Predictions of a model fitted to DFT for real and hypothetical materials:

We ran ML-r2SCAN on Mn2SiS4 (space group Pnma) and found that its hole mass is 1.38 m0. When olivine LiCdPO4 is calculated with ML-r2SCAN, the hole mass is 2.52 m0. We ran ML-r2SCAN on NaLiZr7N10 (space group P-1) and found that its hole mass is 1.54 m0. We ran ML-r2SCAN+rVV10 on CsPaAt6 (space group R-3m) and found that its hole mass is 1.03 m0.